Predictions of a model fitted to DFT for possibly hypothetical materials (not first-principles results)

When ThGeO in No. 47 is calculated with ML-hybrid DFT (HSE06), the predicted energy gap is 0.0 eV.
We ran ML-hybrid DFT (HSE06) on Hf$_{23}$N$_{24}$ in No. 166 and found that its predicted energy gap is 0.0 eV.
When ZnH$_2$O in No. 36 is calculated with ML-hybrid DFT (HSE06), the predicted energy gap is 4.2 eV.
We ran ML-GW (G0W0 from r2SCAN) on Ga$_7$AsN$_8$ in No. 36 and found that its predicted energy gap is 3.0 eV.
When Ti$_2$SrZn$_2$O$_7$ in No. 42 is calculated with ML-hybrid DFT (HSE06), the predicted energy gap is 4.0 eV.
We ran ML-hybrid DFT (HSE06) on SrU2S6 in P-31m and found that its predicted energy gap is 2.3 eV.
When Al$_2$LuBO$_6$ in No. 15 is calculated with ML-hybrid DFT (HSE06), the predicted energy gap is 6.4 eV.
We ran ML-hybrid DFT (HSE06) on SnSrSe$_2$ in No. 14 and found that its predicted energy gap is 1.5 eV.